Estimates for ideal, clean interfaces

ML-r2SCAN+rVV10 gives Pd(100) on Hf(0001) a work of separation of 5.9 J m⁻².

ML-r2SCAN+rVV10 gives NbIr3(100) on HfB2(11-20) a work of separation of 5.1 J m⁻².

ML-r2SCAN+rVV10 predicts that Mo3B2(100) on CdGeAs2(101) (remark: this method failed a lab check: work of separation) has a work of separation of 2.9 J m⁻².

ML-r2SCAN+rVV10 gives SrPd2(111) on TiSb2(112) a work of separation of 2.3 J m⁻².

ML-r2SCAN+rVV10 predicts that cubic CdSe(110) on MgSiAs2(001) has a work of separation of 0.7 J m⁻².

ML-r2SCAN+rVV10 predicts that V2C(110) on PdCoO2(0001) has a work of separation of 5.7 J m⁻².

ML-r2SCAN+rVV10 predicts that KLaS2(0001) on Li3P(0001) has a work of separation of 0.6 J m⁻².

ML-r2SCAN+rVV10 gives TaAs(103) on Sb2Se3(101) (remark: this method failed a lab check: work of separation) a work of separation of 0.6 J m⁻².

ML-r2SCAN+rVV10 predicts that P4/mbm Ta3B2(100) on I41/a ZrGeO4(112) (remark: this method failed a lab check: work of separation) has a work of separation of 3.4 J m⁻².

ML-r2SCAN+rVV10 gives NiS(11-20) on Mo2GaC(10-12) a work of separation of 2 J m⁻².

ML-r2SCAN+rVV10 predicts that Fm-3m HfB12(100) on Pnma NaMgF3(010) (remark: this method failed a lab check: work of separation) has a work of separation of 1.1 J m⁻².

ML-r2SCAN+rVV10 gives SnO2(100) on KTaO3(110) a work of separation of 1.4 J m⁻².

ML-r2SCAN+rVV10 predicts that Al(111) on c-BN(111)A (remark: this method failed a lab check: work of separation) has a work of separation of 3.4 J m⁻².

ML-r2SCAN+rVV10 predicts that NbPd3(001) on DyNiSb(100) (remark: this method failed a lab check: work of separation) has a work of separation of 3.2 J m⁻².

ML-r2SCAN+rVV10 predicts that I4/mmm In(001) on P6/mmm NdGa2(10-12) has a work of separation of 1.7 J m⁻².

ML-r2SCAN+rVV10 predicts that ScAs(100) on Pd4Se(001) has a work of separation of 2.5 J m⁻².

ML-r2SCAN+rVV10 predicts that TmAu(110) on CsBr(110) (remark: this method failed a lab check: work of separation) has a work of separation of 0.6 J m⁻².

ML-r2SCAN+rVV10 gives P21/c As2Se3(010) on R3m CsGeI3(11-20) a work of separation of 0.2 J m⁻².

ML-r2SCAN+rVV10 predicts that a film of CuZn(110) on W-terminated WC(0001) (remark: this method has passed no lab check, and failed one on pairs that react) has a work of separation of 3.9 J m⁻².

ML-r2SCAN+rVV10 gives MnBi(10-10) on RuIn3(101) (remark: this method failed a lab check: work of separation) a work of separation of 1.6 J m⁻².

ML-r2SCAN+rVV10 predicts that Fm-3m LaSe(100) on Fd-3m HfMo2(110) has a work of separation of 1.9 J m⁻².

ML-r2SCAN+rVV10 predicts that Pnma MoGe2(101) on P42/mnm IrO2(101) has a work of separation of 2.7 J m⁻².

ML-r2SCAN+rVV10 predicts that a film of Pd(111) on MgWO4(−111) (remark: this method failed a lab check: a work of adhesion's change between two substrates) has a work of separation of 1 J m⁻².

ML-r2SCAN+rVV10 predicts that Pm-3m AuZn(110) on Pm-3m HfRu(100) has a work of separation of 3.5 J m⁻².